Formula & Space group & Functional & Result \\
\hline
CsRbCl6 & P2/m & ML-HSE06 hybrid DFT & predicted band gap with spin-orbit coupling 3.59 eV \\
CoGe7 & P4/mmm & ML-r2SCAN meta-GGA & Young's modulus 131 GPa \\
ZrCd2H12C7O12 & P2_1/c & ML-r²SCAN+U+rVV10 and HSE06 & strongest infrared line 2687 cm-1 \\
ordered BaTe0.75S0.25 & P4mm & ML-r²SCAN+rVV10 & predicted least direct gap slope with log volume 2.17 eV \\